Calculated results with some random noise added

bixbyite Y2O3, N substituting O and migrating via a O vacancy with charge +1 / approximate HSE06 / migration barrier (in all three dimensions): 0.96 eV
4H-SiC, -1 state of the F interstitial / approximate r2SCAN / migration barrier (within the (0 0 1) plane): 2.29 eV
NiSi (Pnma), vacancy-mediated B_Si (V_Si partner), orthorhombic / approximate r2SCAN / migration enthalpy (along [0 1 0]): 1.04 eV
rhombohedral YOF, Sn interstitial in the 0 charge state / approximate r2SCAN (remark: The r2SCAN search in the smaller supercell gave a path whose top lies 0.5 eV above this path's highest saddle in that same cell; In r2SCAN another form that isn't compact lies up to 0.6 eV below the one that the barrier counts from; In r2SCAN the search met a form with two or more host atoms on other elements' sites, 2.4 eV under the path's top; The lowest form's or the saddle's largest moves, in the smaller cell and then in HSE06, add up to over 0.8 Å, so HSE06's value is less sure) / kinetic barrier to long-range diffusion (within the (0 0 1) plane): 1.2 eV